formula & symmetry & case & functional & remark & result \\
\hline
amorphous Co79Ge12Zr4B5 & - & - & ML-r2SCAN & a learned potential made the glass & ΔE$_{f}$ 0.03 eV atom⁻¹ \\
La-Hf-Pd compound LaHfPd$_{2}$ & P4/mmm & - & ML-r2SCAN & - & bulk modulus B$_{0}$ 103 GPa \\
MgZnSe2 & P-4m2 & Li on Mg's site, in the growth that favours it most & ML-r2SCAN+rVV10 with HSE06 band edges & further charges may be stable & formation energy (E$_{F}$ = E$_{g}$/2) 0.12 eV \\
manganese nickel copper germanide MnNiCuGe$_{2}$ & Pmma & (112)-oriented surface & an ML model of the study of adsorption in HSE06 (starting from r2SCAN's structures) & - & adsorption energy E$_{ads}$ of CO calculated with the HSE06 hybrid functional -1.44 eV \\
potassium thallium vanadium selenide K$_{2}$TlVSe$_{4}$ & I$\bar{4}$2m & - & ML-r2SCAN and r2SCAN+rVV10 & - & high-frequency relative permittivity 5.99 \\
tantalum gallium copper nitride Ta$_{6}$GaCuN$_{2}$ & I4mm & (101)-oriented surface & ML-RPBE & - & energy of hydrogen adsorption with the revised Perdew–Burke–Ernzerhof (RPBE) functional -0.92 eV \\
O8 P2 Sr1 Ti1 & C2/m, #12 & - & ML-HSE06, on the structure from r2SCAN & - & high-frequency dielectric constant (HSE06) 3.10 \\
CuGe$_{2}$TeS$_{3}$ & R$\bar{3}$m & - & ML-r2SCAN+rVV10 & - & shear modulus 20.4 GPa \\